Estimates, from a fitted model

# ML-estimated lattice constant c [angstroms]; ML-estimated elastic modulus [GPa]
Ba3Co4Ga12 (P63/mmc) 5.64 100
As7Ni3Pd9Pr2 (P-6) 3.750 110
Zr5.355Sn0.595Cr0.85Te2.2 (P-62m) 4.711 140
Zr0.16Sc0.84Al3 (I4/mmm) 15.19 160
BaBiMn2Sb (P-3m1) 11.92 52
K2PdBr0.97Cl3.03 (P4/mmm) 4.126 20
NaCa4Al2B8Br3O18 (P42nm) 6.49 90
GaPr3Sb5 (P63/mcm) 6.19 90
CoF6Mg (R-3) 14.71 72
V0.33Mo0.67O2 (P42/mnm) 5.26 230
Ag2Se2Zn (P43212) 8.82 48
Rb4Mo4.2In16.8S25 (R-3c) 16.17 43
SnCo4Al4.7In0.3 (P4/mmm) 10.41 210
TaFeMg2O6 (R3c) 13.76 230
Al7Au3Y (R-3c) 23.62 150
CdPr2Si2 (P4/mbm) 4.567 120